Machine-learning estimates, not calculations

Within ML-predicted r2SCAN, interstitial Si atoms [0] in ZnS (F-43m) (zinc-blende) is found to have a migration barrier of 0.81 eV.

Within surrogate HSE06, S on the O site next to an Y atom occupying a Hf site in monoclinic HfO2 (remark: shallow levels aren't counted) is found to have a ε(+7/+5) referenced to the valence band edge of 0.54 eV.

Within ML-predicted r2SCAN, Ca_i(+2) in SiC (F-43m) (3C) is found to have a migration enthalpy of 2.24 eV.

W on the Si site beside substitutional Be on the Hf sublattice in zircon-type HfSiO4 was studied in ML-predicted HSE06 (remark: shallow levels aren't counted), where its -1/-2 thermodynamic level (from VBM) equals 4.89 eV.

Within estimated HSE06, Zn at a site normally held by Al directly beside Te occupying one N site in wurtzite AlN is found to have a pair binding energy (Te_N(+3) + Zn_Al(+1) → Te_N–Zn_Al(+4)) of 2.38 eV.

Mg on Zr's site next to interstitial O in monoclinic ZrO2 was studied in ML-predicted HSE06 (remark: shallow levels aren't counted), where its transition level above valence band (0/-2) equals 1.75 eV.

A complex of hafnium replacing an aluminum atom and tungsten on the aluminum site in θ-Al2O3 (C2/m) was studied in ML-estimated HSE06, where its neutral binding energy equals 0.99 eV.

A N_C substitution paired with interstitial O in cubic diamond (C) was studied in ML-HSE06 (remark: shallow levels aren't counted), where its E(+1/-1) − E_VBM equals 2.26 eV.

Within ML-predicted HSE06 hybrid DFT, a complex of interstitial Cl and interstitial vanadium in beta-Ga₂O₃ (C2/m, #12) (remark: shallow levels aren't counted) is found to have a charge-state transition level (+2/+1) referenced to the VBM of 2.86 eV.

Within ML-r2SCAN, Cr migration by the interstitial mechanism in Si (Fd-3m) (diamond-cubic, charge +1) is found to have a kinetic barrier to long-range diffusion of 0.76 eV.

Within ML-predicted HSE06, a nickel atom at an interstitial site beside gallium replacing an arsenic atom in zinc-blende GaAs (remark: shallow levels aren't counted) is found to have an energy of the 0/-1 transition above the valence band top of 0.76 eV.

Within ML-HSE06, a complex of an Ag_W substitution and an O_i interstitial in tungstenite (WS2) (P63/mmc) is found to have a binding energy (positive if they attract) (Ag_W(-1) + O_i(0) → Ag_W–O_i(-1)) of 0.48 eV.

Within ML-predicted HSE06, a complex of sodium on the indium site and interstitial oxygen in InGaZnO4 (P2/m) (an ordered alloy) is found to have a binding energy (attraction positive) for Na_In(+1) + O_i(+1) → Na_In–O_i(+2) of 1.42 eV.

Sr substituting for Si with one C atom in place of a host Si atom as its nearest neighbour in β-Si3N4 was studied in surrogate HSE06 (remark: shallow levels aren't counted), where its transition level for +1/0 relative to the VBM equals 0.74 eV.

Within ML-HSE06, a Ta_Ca substitution beside magnesium on the calcium site in fluorite CaF2 (remark: shallow levels aren't counted) is found to have a transition level above valence band (+3/+2) of 4.29 eV.

Within estimated HSE06, a single Ta atom replacing Sn immediately neighbouring one B atom in place of a host Sn atom in rutile SnO2 (remark: shallow levels aren't counted) is found to have a +1/0 thermodynamic level (from VBM) of 0.56 eV.

Within ML-predicted HSE06, the Mg_Si-Fe_i complex in alpha-quartz SiO2 (P3221) is found to have a reaction energy gain for Mg_Si(0) + Fe_i(+1) → Mg_Si–Fe_i(+1) of 3.48 eV.

Interstitial Bi, q = +3 in GaSb (zinc-blende) was studied in ML-HSE06, where its migration energy equals 1.42 eV.

Within ML-HSE06, a complex of substitutional Na on the B site and one Cl atom in place of a host N atom at nearest-neighbour separation in BN (F-43m) is found to have a binding energy (positive if they attract) (between neutral defects) of 10.17 eV.

Within surrogate HSE06, the Re_Mo-Cu_i complex in molybdenite (MoS2) (P63/mmc) (remark: shallow levels aren't counted) is found to have a transition level above valence band (+1/0) of 0.81 eV.

Within ML-HSE06, Fe on Ga's site next to interstitial C in wurtzite GaN is found to have an equilibrium binding energy at mid-gap of 0.82 eV.

Within ML-HSE06, a S_O substitution paired with a vacancy on the La site in hexagonal La2O3 (remark: shallow levels aren't counted) is found to have a ε(+5/+3) above the valence band maximum of 1.3 eV.

Within estimated HSE06, a nearest-neighbor pair of a potassium interstitial and the germanium vacancy in diamond-cubic Ge is found to have an energy lowering upon pairing, v_Ge(-4) + K_i(+1) → v_Ge–K_i(-3) of 1.6 eV.

A complex of Cl at a site normally held by P and Se substituting for P at nearest-neighbour separation in zinc-blende GaP was studied in surrogate HSE06, where its binding energy for E_F pinned at mid-gap equals -0.51 eV.